ML estimates for real and hypothetical materials.

According to ML-r2SCAN+rVV10, Pm-3m TmMg(100) on I4/mmm Ba2HfS4(001) (remark: this method failed a lab check) has a separation work of 1.25 J m⁻².
At the ML-r2SCAN+rVV10 level, hexagonal MoS₂(0001)/trigonal CaMg₂As₂(101̄1) (remark: this method failed a lab check) shows a separation work of 0.43 J m⁻².
At the ML-r2SCAN+rVV10 level, SiO₂(100) (P4₁2₁2)/fcc Cu(110), coincidence cell 4 (remark: this method failed a lab check) shows a separation work of 2.24 J m⁻².
According to ML-r2SCAN+rVV10, P42/mnm IrO2(100) on Cmcm SrSn(010) (remark: this method failed a lab check) has a separation work of 2.53 J m⁻².